These calculated values have been blurred a little, so none is exact

According to approximate DFT-HSE06, a nearest-neighbor N<sub>O</sub>–La<sub>Hf</sub> pair in ferroelectric orthorhombic HfO<sub>2</sub> has a binding energy of the complex for La<sub>Hf</sub> (q = -1) + N<sub>O</sub> (q = +2) ⇌ (La<sub>Hf</sub>-N<sub>O</sub>) (q = +1) (positive means attraction) of 0.4 eV.